| compound | method | remark | formation energy [eV/atom] |
|---|---|---|---|
| melt-quenched amorphous Si–W–Ca–O (15.3 at.% Si, 12.9 at.% W, 1.2 at.% Ca and 70.6 at.% O) | ML-r2SCAN+rVV10 | a learned potential made the glass | -2.57 |
| melt-quenched amorphous Ba–Mg–Si–O (29.6 at.% Ba, 11.3 at.% Mg, 6.1 at.% Si and 53.1 at.% O) | ML-r2SCAN+rVV10 | a learned potential made the glass | -3.00 |
| amorphous Ag80Si13Ga7 oxide | ML-r2SCAN+rVV10 | a learned potential made the glass | -1.13 |
| amorphous Ge50Si9S41 | ML-r2SCAN+rVV10 | a learned potential made the glass | -0.18 |
| amorphous Te oxynitride with 20% N | ML-r2SCAN+rVV10 | a learned potential made the glass | -0.94 |
| amorphous Lu46Mo36Si18 oxide | ML-r2SCAN+rVV10 | a learned potential made the glass | -3.05 |
| a-CoHf (atomic ratio Co:Hf = 91:9) | ML-DFT-r2SCAN | a learned potential made the glass | 0.02 |
| melt-quenched amorphous Si–Na–Al–O (18.9 at.% Si, 14.3 at.% Na, 8.8 at.% Al and 58.1 at.% O) | ML-r2SCAN+rVV10 | a learned potential made the glass | -2.88 |
| amorphous In21B18As21Te40 | ML-r2SCAN+rVV10 | a learned potential made the glass | -0.10 |
| amorphous Si61Ge23Ni16 oxide | ML-r2SCAN+rVV10 | a learned potential made the glass | -2.54 |
| melt-quenched amorphous Bi–Si–Te–O (16.2 at.% Bi, 11.5 at.% Si, 8.3 at.% Te and 64 at.% O) | ML-r2SCAN+rVV10 | a learned potential made the glass | -1.85 |
| melt-quenched amorphous Te–Pb–Ta–Zr–O (11.3 at.% Te, 10.2 at.% Pb, 8.5 at.% Ta, 5.3 at.% Zr and 64.7 at.% O) | ML-r2SCAN+rVV10 | a learned potential made the glass | -2.12 |
| melt-quenched amorphous Si–W–O–N (17.5 at.% Si, 15.5 at.% W, 37.5 at.% O and 29.5 at.% N) | ML-r2SCAN+rVV10 | a learned potential made the glass | -1.76 |
| melt-quenched amorphous Sn–Mg–Zn–W–O (14.9 at.% Sn, 13.7 at.% Mg, 9.2 at.% Zn, 2.4 at.% W and 59.8 at.% O) | ML-r2SCAN+rVV10 | a learned potential made the glass | -2.10 |
| amorphous C62B28N10 at 3.367 g/cm³ | ML-r2SCAN+rVV10 | a learned potential made the glass | 0.38 |
| a-CoYFe (atomic ratio Co:Y:Fe = 51:25:24) | ML-DFT-r2SCAN | a learned potential made the glass | 0.03 |